Estimates from a network trained on simulations for real and hypothetical materials (not simulated directly):

ML-r2SCAN run on Fe0.8Sr0.12Si0.08 amorphous alloy (remark: a learned potential made the glass) finished: density = 6.22 g/cm³
ML-r²SCAN+rVV10 run on amorphous Si55Sr24Al21 oxide (remark: a learned potential made the glass) finished: density = 3.00 g/cm³
ML-r²SCAN+rVV10 run on a-In0.69Ge0.17Sn0.14O1.66 (remark: a learned potential made the glass) finished: density = 6.46 g/cm³
ML-r2SCAN run on Fe0.74Zr0.22W0.04 amorphous alloy (remark: a learned potential made the glass) finished: density = 7.94 g/cm³